Estimates for ideal, clean interfaces

Compound; Theory; Remark; Result
CrB4(101)/Sb2Se3(100) interface; surrogate r2SCAN+rVV10; this method failed a lab check: work of separation; work of separation (WoS) 1.05 J m⁻²
K3As(0001)/SnF4(001) interface; surrogate r2SCAN+rVV10; -; work of separation (WoS) 1.42 J m⁻²
HoHg(110)/In2O3(110) interface; surrogate r2SCAN+rVV10; this method failed a lab check: work of separation; work of separation (WoS) 3.29 J m⁻²
Hf2Si(101)/InGaO3(0001) interface; surrogate r2SCAN+rVV10; this method failed a lab check: work of separation; work of separation (WoS) 2.85 J m⁻²
K(110)/B-terminated ZrB2(0001) (aluminium diboride structure); surrogate r2SCAN+rVV10; this method has passed no lab check, and failed one on pairs that react; interfacial cleavage energy 2.07 J m⁻²
PdCu3(110)/Rb2PtS2(013) interface; surrogate r2SCAN+rVV10; this method failed a lab check: work of separation; work of separation (WoS) 1.38 J m⁻²
P-421c Pd4Se(100) on Pm-3m TbMg(110); surrogate r2SCAN+rVV10; -; work of separation (WoS) 3.8 J m⁻²
ErSb(100)/NbB2(0001) interface; surrogate r2SCAN+rVV10; -; work of separation (WoS) 2.76 J m⁻²